Estimates for ideal, clean interfaces

Calculations on cubic Cu3NbS4(110)/orthorhombic YScO3(100) with surrogate r2SCAN+rVV10 yield a work of separation of 1.12 J/m².
Calculations on tetragonal MoSi2(101)/rhombohedral KNO3(11-20) with surrogate r2SCAN+rVV10 (remark: this method failed a lab check: work of separation) yield a work of separation of 1.11 J/m².
With surrogate r2SCAN+rVV10, we obtain for cubic ZnGa2O4(110)/rhombohedral CsGeI3(11-20) a work of separation of 0.56 J/m².
With surrogate r2SCAN+rVV10, we obtain for tetragonal FeNi(101)/hexagonal MoC(11-20) a work of separation of 4.28 J/m².
Calculations on tetragonal RuO2(101)/rhombohedral LaAlO3(10-11) with surrogate r2SCAN+rVV10 (remark: this method failed a lab check: work of separation) yield a work of separation of 1.44 J/m².
Calculations on hexagonal Hf5Ge3(10-10)/cubic GaAs(100) with surrogate r2SCAN+rVV10 (remark: this method failed a lab check: work of separation) yield a work of separation of 2.79 J/m².
Calculations on orthorhombic CaTi2O4(001)/monoclinic ScNbO4(010) with surrogate r2SCAN+rVV10 (remark: this method failed a lab check: work of separation) yield a work of separation of 1.64 J/m².
With surrogate r2SCAN+rVV10, we obtain for monoclinic TaSe3(001)/trigonal La2O3(0001) (remark: this method failed a lab check: work of separation) a work of separation of 0.49 J/m².
Calculations on Fd-3m PrPt2(111) on P63/mmc NbSe2(0001) with surrogate r2SCAN+rVV10 yield a work of separation of 1.78 J/m².
With surrogate r2SCAN+rVV10, we obtain for tetragonal V3B2(201)/cubic ThRh3(110) a work of separation of 5.32 J/m².
With surrogate r2SCAN+rVV10, we obtain for trigonal HfTe2(0001)/orthorhombic Cu3Al(100) a work of separation of 0.77 J/m².
Calculations on orthorhombic Ga(111)/tetragonal Na3PaF8(110) with surrogate r2SCAN+rVV10 (remark: this method failed a lab check: work of separation) yield a work of separation of 0.4 J/m².
With surrogate r2SCAN+rVV10, we obtain for cubic ScPt(111)/hexagonal Er(0001) a work of separation of 3.27 J/m².
With surrogate r2SCAN+rVV10, we obtain for cubic HfRu(110)/rhombohedral La4Ti3O12(0001) (remark: this method failed a lab check: work of separation) a work of separation of 1.43 J/m².
Calculations on cubic Gd2Ti2O7(100)/monoclinic TaON(100) with surrogate r2SCAN+rVV10 yield a work of separation of 1.71 J/m².
Calculations on I4/mmm TiGa3(112) on Fm-3m ScS(100) with surrogate r2SCAN+rVV10 yield a work of separation of 1.72 J/m².
Calculations on trigonal ZrTe2(0001)/cubic Pd(110) with surrogate r2SCAN+rVV10 yield a work of separation of 1.66 J/m².
Calculations on orthorhombic SrSn(111)/cubic PrHg(110) with surrogate r2SCAN+rVV10 yield a work of separation of 1.38 J/m².
Calculations on Pm-3m VIr3(110) on Pm-3m TmMg(100) with surrogate r2SCAN+rVV10 yield a work of separation of 4.91 J/m².
Calculations on cubic YNi2(110)/cubic SrTl(111) with surrogate r2SCAN+rVV10 yield a work of separation of 2.09 J/m².
Calculations on cubic NbRh3(100)/cubic CaF2(111) with surrogate r2SCAN+rVV10 (remark: this method failed a lab check: work of separation) yield a work of separation of 0.72 J/m².
Calculations on tetragonal Cr5B3(101)/rhombohedral Ba3V2O8(01-12) with surrogate r2SCAN+rVV10 (remark: this method failed a lab check: work of separation) yield a work of separation of 1.57 J/m².
With surrogate r2SCAN+rVV10, we obtain for cubic TlCl(100)/orthorhombic Ca3Ti2O7(100) a work of separation of 0.43 J/m².
With surrogate r2SCAN+rVV10, we obtain for orthorhombic Cu3Al(001)/rhombohedral Ni3Se2(10-11) a work of separation of 1.58 J/m².
Calculations on P42/nmc Nb4O5(100) on Fd-3m PrPt2(110) with surrogate r2SCAN+rVV10 yield a work of separation of 3.4 J/m².
With surrogate r2SCAN+rVV10, we obtain for P6/mmm YSi2(10-11) on P42/n Zr3Si(110) a work of separation of 3.24 J/m².
Calculations on cubic LaPb3(111)/rhombohedral MoB2(10-11) with surrogate r2SCAN+rVV10 yield a work of separation of 2.53 J/m².
Calculations on cubic Cu3Au(100)/cubic LaBi(100) with surrogate r2SCAN+rVV10 yield a work of separation of 1.82 J/m².
Calculations on orthorhombic Ca2SiO4(100)/trigonal MgAl2C2(10-11) with surrogate r2SCAN+rVV10 yield a work of separation of 1.52 J/m².
With surrogate r2SCAN+rVV10, we obtain for C2 Ni5Ge3(110) on Pnma NiSi(011) a work of separation of 3.33 J/m².
Calculations on cubic NbC(100)/hexagonal NbGe2(0001) with surrogate r2SCAN+rVV10 yield a work of separation of 2 J/m².
Calculations on cubic TiW(110) [bcc (110)]/orthorhombic Ni2Ge(001) with surrogate r2SCAN+rVV10 yield a work of separation of 5.02 J/m².